Estimated by a model fitted to DFT

Formula & Space group & System & Method & Remark & Result \\
\hline
monoclinic HfO2 & P21/c & La_Hf-P_Hf pair & estimated HSE06 & shallow levels aren't counted & 0/-2 ionization level above the VBM 4.34 eV \\
3C-SiC & F-43m & Ga occupying one Si site with a single Ni atom replacing C as its nearest neighbour & estimated HSE06 & shallow levels aren't counted & transition level below conduction band (0/-1) 0.32 eV \\
wurtzite AlN & - & complex of Sn on the Al sublattice and the La-on-Al substitution at nearest-neighbour separation & ML-predicted HSE06 & shallow levels aren't counted & transition level above valence band (+1/-1) 4.37 eV \\
monoclinic ZrO2 & - & Si-on-O substitution paired with Cl on the O sublattice at nearest-neighbour distance & ML-predicted HSE06 & shallow levels aren't counted & +1/-1 ionization level above the VBM 3.19 eV \\